Neural-network predictions for possibly hypothetical materials (not simulated directly):

ML-DFT-r2SCAN gives the N impurity in Co at T = 700 K an intergranular segregation free energy of -0.61 eV.
ML-DFT-r2SCAN predicts that Tc in Ti at 600 K has an intergranular segregation free energy of -0.44 eV.
ML-DFT-r2SCAN gives the Hg impurity in Ni at T = 650 K an intergranular segregation free energy of -0.80 eV.
ML-DFT-r2SCAN predicts that the Cd impurity in Cu at T = 500 K has an intergranular segregation free energy of -0.51 eV.
ML-DFT-r2SCAN predicts that the La impurity in Ni at T = 650 K has an intergranular segregation free energy of -2.20 eV.
ML-DFT-r2SCAN predicts that Mg in Mo at 500 K has an intergranular segregation free energy of -0.54 eV.
ML-DFT-r2SCAN gives Ga in Ir at 700 K an intergranular segregation free energy of -0.42 eV.
ML-DFT-r2SCAN predicts that the Fe impurity in Ag at T = 600 K has an intergranular segregation free energy of -0.10 eV.
ML-DFT-r2SCAN predicts that the N impurity in Cu at T = 800 K has an intergranular segregation free energy of -0.57 eV.
ML-DFT-r2SCAN gives the K impurity in Ru at T = 800 K an intergranular segregation free energy of -1.70 eV.
ML-DFT-r2SCAN gives the Ba impurity in Cu at T = 750 K an intergranular segregation free energy of -2.28 eV.
ML-DFT-r2SCAN gives the Br impurity in Rh at T = 450 K an intergranular segregation free energy of -1.45 eV.
ML-DFT-r2SCAN predicts that the Si impurity in Ni at T = 650 K has an intergranular segregation free energy of -0.40 eV.
ML-DFT-r2SCAN gives the Ru impurity in Rh at T = 700 K an intergranular segregation free energy of -0.10 eV.
ML-DFT-r2SCAN gives the I impurity in Ag at T = 650 K an intergranular segregation free energy of -0.62 eV.
ML-DFT-r2SCAN gives the Tl impurity in Al at T = 900 K an intergranular segregation free energy of -0.73 eV.
ML-DFT-r2SCAN predicts that the Y impurity in Cu at T = 650 K has an intergranular segregation free energy of -1.43 eV.
ML-DFT-r2SCAN gives Mn in Al at 850 K an intergranular segregation free energy of -0.09 eV.
ML-DFT-r2SCAN gives Tc in an hcp Co matrix (T = 800 K) an intergranular segregation free energy of -0.22 eV.
ML-DFT-r2SCAN predicts that the Al impurity in Ir at T = 750 K has an intergranular segregation free energy of -0.23 eV.
ML-DFT-r2SCAN gives O in W at 800 K an intergranular segregation free energy of -3.13 eV.
ML-DFT-r2SCAN predicts that the B impurity in Ni at T = 750 K has an intergranular segregation free energy of -1.60 eV.
ML-DFT-r2SCAN predicts that Y in Cu at 850 K has an intergranular segregation free energy of -1.40 eV.
ML-DFT-r2SCAN gives the Tl impurity in Pd at T = 550 K an intergranular segregation free energy of -0.28 eV.
ML-DFT-r2SCAN gives the F impurity in Pd at T = 450 K an intergranular segregation free energy of -0.74 eV.
ML-DFT-r2SCAN predicts that the Tl impurity in Ru at T = 850 K has an intergranular segregation free energy of -0.94 eV.
ML-DFT-r2SCAN gives the Br impurity in Cu at T = 550 K an intergranular segregation free energy of -1.14 eV.
ML-DFT-r2SCAN gives the Re impurity in Cu at T = 750 K an intergranular segregation free energy of -0.26 eV.
ML-DFT-r2SCAN gives Ir in Ru at 550 K an intergranular segregation free energy of -0.16 eV.
ML-DFT-r2SCAN gives the Al impurity in Au at T = 900 K an intergranular segregation free energy of -0.28 eV.
ML-DFT-r2SCAN gives the Zr impurity in Ag at T = 600 K an intergranular segregation free energy of -0.14 eV.
ML-DFT-r2SCAN predicts that the Li impurity in Al at T = 850 K has an intergranular segregation free energy of -0.20 eV.